These notes report only estimates from a machine-learned model of what the named methods would give, not calculations or measurements. Some random noise has been added.

For interstitial Cu as a nearest neighbour of interstitial N in Si (Fd-3m), the neutral-pair binding energy at the estimated HSE06 level of theory is 1.8 eV.
At the estimated HSE06 level, the pair binding energy (energy of the isolated neutral defects minus that of the neutral pair) for the 1NN complex of an interstitial Li atom with one Nb atom in place of a host Si atom in SiGe, ordered as zinc blende (the real alloy is random) is 0.38 eV.
In this work, the binding energy for silicon with Pt at an interstitial site sitting right next to one vanadium atom in an interstitial position (remark: all defects neutral) at the estimated HSE06 level is 0.8 eV.
We report the estimated HSE06 binding energy (separated minus paired, all defects neutral) for the nearest-neighbour pair of one Mg atom in place of a host Ge atom and Na substituting for Ge in SiGe (F-43m) as about 1.1 eV.
The entry for the nearest-neighbour pair of one Ca atom in place of a host Si atom and one Cr atom in an interstitial position in SiGe, ordered as zinc blende (the real alloy is random) records the estimated HSE06 complex binding energy (sum of the two neutral formation energies minus that of the neutral pair) as 2.0 eV.
The table lists the estimated HSE06 complex binding energy (sum of the two neutral formation energies minus that of the neutral pair) for the Zn_Ge substitutional defect adjacent to Co substituting for Ge in Ge (Fd-3m) as -0.15 eV.
The short answer is that the estimated HSE06 total complex binding energy (summed formation energies of the neutral constituents minus that of the neutral cluster) for the BSV cluster in silicon is about 3.8 eV.
For a cluster of two Bi and two S substituted next to a vacancy in germanium (remark: all defects neutral), estimated HSE06 gives the cumulative binding energy as 7.36 eV.
